At the ML-HSE06 level, a substitutional phosphorus impurity at the sulfur site in ordered Cd₀.₅Zn₀.₅S (Pna2₁, #33) (remark: further charges may be stable) shows an acceptor ionization energy (−1/0) of 0.99 eV.
According to ML-HSE06, Ni on Sr's site in SrTeO4 (Pbcn) (remark: further charges may be stable) has an acceptor ionization energy (−1/0) of 3.69 eV.
At the ML-r2SCAN+rVV10 with HSE06 band edges level, Sb on Se's site in BiAl2Se4 (P4/nnc) (remark: further charges may be stable) shows an acceptor ionization energy (−1/0) of 1.05 eV.
At the ML-r2SCAN with HSE06 band edges level, N on O's site in Sr2GaTaO6 (Pbam) (remark: further charges may be stable) shows an acceptor ionization energy (−1/0) of 1.76 eV.
According to ML-r2SCAN+rVV10 with HSE06 band edges, a substitutional bromine impurity at the tellurium site in BaTe₂ (I4/mcm, #140) (remark: further charges may be stable) has an acceptor ionization energy (−1/0) of 0.28 eV.
At the ML-HSE06 level, a substitutional chlorine impurity at the oxygen site in Bi₂(SeO₃)₂(SeO₄) (C2/c, #15) (remark: further charges may be stable) shows an acceptor ionization energy (−1/0) of 3.24 eV.
At the ML-r2SCAN with HSE06 band edges level, In on Ga's site in InGaO3 (Pnma) (remark: further charges may be stable) shows an acceptor ionization energy (−1/0) of 4.12 eV.
According to ML-r2SCAN with HSE06 band edges, a substitutional zirconium impurity at the yttrium site in YSF (P4/nmm, #129) (remark: further charges may be stable) has an acceptor ionization energy (−1/0) of 2.61 eV.